Machine-learning estimates, not calculations

compound, system, functional, result
α-quartz GeO2, "interstitial B diffusion, q=+3", estimated hybrid DFT (HSE06), migration barrier 0.86 eV
cassiterite (SnO2), (Zn_Sn + Sc_Sn) complex, ML-predicted hybrid DFT (HSE06), binding energy (positive if they attract) (Sc_Sn(-1) + Zn_Sn(-1) → Sc_Sn–Zn_Sn(-2)) 0.22 eV